Approximate values: calculated results with some random noise added.

For reference, the approximate DFT-r2SCAN E$_{a}$ for diffusion for Ta-vacancy-assisted migration of Ta-site Cu in Ta (Im$\bar{3}$m, bcc) is about 3.8 eV.
The entry for Zn migration by the vacancy mechanism in Ru (P63/mmc, hcp, on Ru's site, paired with a vacancy of Ru) records the approximate DFT-r2SCAN E$_{a}$ for diffusion as about 4.7 eV.
Approximate DFT-r2SCAN predicts the E$_{a}$ for diffusion for Au-vacancy-assisted migration of Au-site Zr in Au to be 1.20 eV.
The approximate DFT-r2SCAN data give the E$_{a}$ for diffusion for Ta-vacancy-assisted migration of Ta-site Mn in Ta (Im$\bar{3}$m, bcc) as about 3.75 eV.
The value we adopt for the approximate DFT-r2SCAN E$_{a}$ for diffusion of Ru-vacancy-assisted migration of Ru-site vanadium in Ru is about 4.6 eV.
